Within ML-r²SCAN, CaAu2F8 (space group P4/mcc) is found to have a vibrational free energy (100 K) of 46.8 meV/atom.

Within ML-r²SCAN, AsCr3Se3 (space group P63/m) is found to have a vibrational free energy (100 K) of 28.6 meV/atom.